FePd$_{3}$Au(001) surface (C2/c); ML-r²SCAN; surface formation energy: 1.46 J/m^2